Read every value below as a machine-learned estimate of what the stated method would give, not as a calculation or measurement. Some random noise has been added.

As for interstitial Li in the interfacial region of ZrNi₃ (relaxed from COD 1523228)/Si(001) (remark: an idealized interface), the segregation energy (best interface site versus semiconductor bulk, negative values favour pile-up) with ML-predicted r²SCAN comes out at about -1.1 eV.
ML-predicted r²SCAN predicts the energy of segregation (dopant at the optimal interface site minus dopant in the semiconductor) for substitutional Te in the interfacial region of IrSi/Si(110) (remark: an idealized interface) to be about -1.53 eV.
The ML-predicted r²SCAN prediction for the interfacial segregation energy of Se substituting for Si at the plane of contact between a-Dy₂O₃ and SiGe(001) (remark: an idealized interface; a learned potential made the glass) is about -1.2 eV.
ML-predicted r²SCAN puts the interfacial segregation energy (energy at the preferred interface site, taking the semiconductor interior as zero) for the Ti₂N/Si(001) interface with the S_Si substitutional defect (remark: an idealized interface) at -2.8 eV.
Checked the ML-predicted r²SCAN segregation energy (minimum dopant energy over interface sites minus its energy within the semiconductor) for the B interstitial at the SiGe(110) face beneath a layer of Pt (remark: an idealized interface) and got -2.5 eV.
In ML-predicted r²SCAN, the segregation energy per atom (most stable interface position minus a position inside the semiconductor) associated with B occupying one Si site where ErAu meets Si(111) (remark: an idealized interface) is -0.7 eV.
Our ML-predicted r²SCAN estimate of the interfacial dopant segregation energy for the W_i defect at the interface of SiGe(001) with an overlayer of Y₃Si₅ (AlB2 type with ordered vacancies) (remark: an idealized interface) is -1.4 eV.
If ML-predicted r²SCAN is used for an extra Pd atom between lattice sites at the junction of Lu and SiGe(001) (remark: an idealized interface), the resulting interfacial segregation energy is -2.2 eV.
